Surrogate-model predictions

When Ho$_2$O$_3$(110) on top of ScAlO$_3$(001) is calculated with ML-estimated r²SCAN+rVV10, the separation work is 2 J m-2.

When Sn(110) on top of Ca$_2$ZnN$_2$(110) is calculated with ML-estimated r²SCAN+rVV10 (remark: this method failed a lab check: work of separation), the separation work is 1 J m-2.

When RhF$_3$(01-12) on top of SrCaGe(001) is calculated with ML-estimated r²SCAN+rVV10, the separation work is 2.9 J m-2.

When La(111) on SiC(10−10) (4H structure) is calculated with ML-estimated r²SCAN+rVV10 (remark: this method failed its lab check), the ideal work of separation (W$_{sep}$) is 3.3 J m-2.

We ran ML-estimated r²SCAN+rVV10 on Zn(0001) on B-ended NbB2(0001) (aluminium diboride structure) (remark: this method has passed no lab check, and failed one on pairs that react) and found that its ideal work of separation (W$_{sep}$) is 1.8 J m-2.

We ran ML-estimated r²SCAN+rVV10 on MnIr(101) on top of V$_3$S(101) and found that its separation work is 3.7 J m-2.

We ran ML-estimated r²SCAN+rVV10 on YB$_6$(111) on top of MgAl$_2$Se$_4$(0001) (remark: this method failed a lab check: work of separation) and found that its separation work is 0.3 J m-2.

When P3221 SiO2(10-10) on Pnma SrCaSn(100) is calculated with ML-estimated r²SCAN+rVV10, the separation work is 2.6 J m-2.

When P21/c Bi2O3(10-1) on Pm-3m SrTiO3(100) is calculated with ML-estimated r²SCAN+rVV10, the separation work is 1 J m-2.

We ran ML-estimated r²SCAN+rVV10 on SrSn(010) on top of Ti$_2$InN(0001) and found that its separation work is 1.8 J m-2.

When LaPt$_2$(110) on top of TaB(010) is calculated with ML-estimated r²SCAN+rVV10, the separation work is 4.2 J m-2.

We ran ML-estimated r²SCAN+rVV10 on TiIr$_3$(110) on top of GdScO$_3$(110) (remark: this method failed a lab check: work of separation) and found that its separation work is 2.1 J m-2.